Estimated by a model fitted to DFT

{"formula": "hexagonal BeO(11-20) on top of zinc-blende ZnTe(110)", "xc": "surrogate r2SCAN+rVV10", "work of separation [J/m²]": 0.22}
{"formula": "cubic ScB12(110) on top of cubic Si(110)", "xc": "surrogate r2SCAN+rVV10", "remark": "this method failed a lab check: work of separation", "work of separation [J/m²]": 3.43}
{"formula": "tetragonal WB(001) on top of orthorhombic Cs2P3(001)", "xc": "surrogate r2SCAN+rVV10", "remark": "this method failed a lab check: work of separation", "work of separation [J/m²]": 0.48}
{"formula": "fcc Ag(111) on top of tetragonal Hf3Te2(001)", "xc": "surrogate r2SCAN+rVV10", "work of separation [J/m²]": 0.79}
{"formula": "rhombohedral Bi2GeTe4(0001) on top of cubic C(111)", "xc": "surrogate r2SCAN+rVV10", "work of separation [J/m²]": 0.97}
{"formula": "monoclinic Pt6Si5(001) on top of tetragonal AuI(001)", "xc": "surrogate r2SCAN+rVV10", "remark": "this method failed a lab check: work of separation", "work of separation [J/m²]": 0.56}
{"formula": "cubic YB6(111) on top of bcc Na(110)", "xc": "surrogate r2SCAN+rVV10", "work of separation [J/m²]": 0.84}
{"formula": "tetragonal Zr3Ge(100) on top of SiO2(001) [I-42d]", "xc": "surrogate r2SCAN+rVV10", "remark": "this method failed a lab check: work of separation", "work of separation [J/m²]": 2.76}